These calculated values have been blurred a little, so none is exact.

For Mo vacancy in 2H-MoS2 (P63/mmc), the approximate HSE06 charge-state transition level (1-/2-) referenced to the VBM is about 0.78 eV.
The value we adopt for the approximate PBE0 charge-state transition level (2+/1+) referenced to the VBM of calcium at the tin position (Ca<sub>Sn</sub>) in tetragonal rutile SnO<sub>2</sub> (remark: the host may rearrange around Ca_Sn(+2)) is 0.03 eV.
The approximate HSE06 data give the charge-state transition level (0/1-) referenced to the VBM for Al on Si's site next to Al on Si's site in 3C-SiC (F-43m) as about 0.15 eV.
Next is the gallium–zinc complex (Ga<sub>Al</sub>–Zn<sub>Al</sub>) in w-AlN, where approximate HSE06 puts the charge-state transition level (0/1-) referenced to the VBM at about 1.0 eV.
The predicted charge-state transition level (1+/0) referenced to the VBM for Hf on Zr's site next to Ta on Zr's site in monoclinic ZrO2 (P21/c), using approximate r²SCAN, is 3.44 eV.
For a silicon vacancy (V<sub>Si</sub>) in hafnon (HfSiO<sub>4</sub>) (remark: v_Si(0) can rearrange into a lower defect; v_Si can rearrange into a lower defect), we find the approximate HSE06 charge-state transition level (0/1-) referenced to the VBM to be about 2.59 eV.
